Estimates for ideal, clean interfaces

Formula & Method & Remark & Result \\
\hline
P-62m NaO(10-10) on P212121 KAs(001) & ML-r2SCAN+rVV10 & - & work of separation per unit area 0.77 J/m² \\
I4/mcm V$_{5}$Si$_{3}$ (101) on top of C2/m Pt$_{3}$Si (110) & ML-r2SCAN+rVV10 & - & work of separation per unit area 4.07 J/m² \\
Fd-3m YIr$_{2}$ (110) on top of P6$_{3}$/mmc Ti$_{3}$AlC$_{2}$ (0001) & ML-r2SCAN+rVV10 & - & work of separation per unit area 4.82 J/m² \\
P6/mmm VB$_{2}$ (10-11) on top of Cmcm HfGe$_{2}$ (010) & ML-r2SCAN+rVV10 & - & work of separation per unit area 3.16 J/m² \\
Im-3m Nb(110) on P63/mmc Mg(0001) & ML-r2SCAN+rVV10 & - & work of separation per unit area 2.57 J/m² \\
I4/mcm Ni$_{2}$B (110) on top of Pm-3m VTc (110) & ML-r2SCAN+rVV10 & - & work of separation per unit area 4.79 J/m² \\
P2$_{1}$3 PdGa (100) on top of I4$_{1}$/amd Mo$_{2}$N (001) & ML-r2SCAN+rVV10 & - & work of separation per unit area 2.51 J/m² \\
F-43m GaSb (100) on top of P-3m1 SrMg$_{2}$N$_{2}$ (0001) & ML-r2SCAN+rVV10 & - & work of separation per unit area 1.05 J/m² \\
R-3c Zr$_{3}$O (0001) on top of Pmc2$_{1}$ InGaN$_{2}$ (010) [wurtzite (10-10)] & ML-r2SCAN+rVV10 & this method failed a lab check: work of separation & work of separation per unit area 3.84 J/m² \\
R-3m GeSb$_{2}$Te$_{4}$ (0001) on top of P2$_{1}$/m HfSe$_{3}$ (001) & ML-r2SCAN+rVV10 & - & work of separation per unit area 0.3 J/m² \\
film of Pt (111) on Y$_{2}$Si$_{2}$O$_{7}$ (110) & ML-r2SCAN+rVV10 & this method failed a lab check: a work of adhesion's change between two substrates & interface separation energy 1.15 J/m² \\
Pm-3m LaPb3(100) on Fm-3m CaTe(100) & ML-r2SCAN+rVV10 & this method failed a lab check: work of separation & work of separation per unit area 0.57 J/m² \\